Estimated by a model fitted to DFT

Pb (100)/CuBS2 (110) / ML-predicted r²SCAN+rVV10 (remark: this method failed a lab check: work of separation) / ideal work of separation 0.5 J m⁻²
ZnFe2O4 (111)/InGaO3 (0001) / ML-predicted r²SCAN+rVV10 / ideal work of separation 1.8 J m⁻²
CoPt (100)/WN (10-10) / ML-predicted r²SCAN+rVV10 / ideal work of separation 2.8 J m⁻²
NiSi2 (110)/Ta2O5 (110) / ML-predicted r²SCAN+rVV10 (remark: this method failed a lab check: work of separation) / ideal work of separation 0.8 J m⁻²
Rh (111)/Mg-terminated aluminium diboride-structured MgB2 (0001) stack / ML-predicted r²SCAN+rVV10 (remark: this method has passed no lab check, and failed one on pairs that react) / ideal work of separation 3.9 J m⁻²
Pnma SrNbO3(010) on F-43m AlP(110) / ML-predicted r²SCAN+rVV10 (remark: this method failed a lab check: work of separation) / ideal work of separation 1.3 J m⁻²
LaMg3 (100)/Ho2O2Se (01-11) / ML-predicted r²SCAN+rVV10 (remark: this method failed a lab check: work of separation) / ideal work of separation 1.5 J m⁻²
BaCu2O2 (112)/InS (010) / ML-predicted r²SCAN+rVV10 / ideal work of separation 1 J m⁻²
Pm-3m FeRh(100) on P63/mmc MoSe2(0001) / ML-predicted r²SCAN+rVV10 (remark: this method failed a lab check: work of separation) / ideal work of separation 1.7 J m⁻²
Tm (0001)/Ti3AlC (111) / ML-predicted r²SCAN+rVV10 / ideal work of separation 3.7 J m⁻²
Pnnm NiSb2(101) on Pm-3m TmTl(111) / ML-predicted r²SCAN+rVV10 / ideal work of separation 2 J m⁻²
I-42d CdSnAs2(100) on I4/mcm KN3(001) / ML-predicted r²SCAN+rVV10 / ideal work of separation 0.5 J m⁻²
CoAl2O4 (111)/NdRhO3 (011) / ML-predicted r²SCAN+rVV10 / ideal work of separation 2.7 J m⁻²
Pt (110)/TeO2 (110) / ML-predicted r²SCAN+rVV10 (remark: this method failed a lab check: work of separation) / ideal work of separation 1.3 J m⁻²
CdF2 (111)/PbTe (100) / ML-predicted r²SCAN+rVV10 / ideal work of separation 0.4 J m⁻²
MnSb (10-11)/Pd (100) / ML-predicted r²SCAN+rVV10 / ideal work of separation 3.3 J m⁻²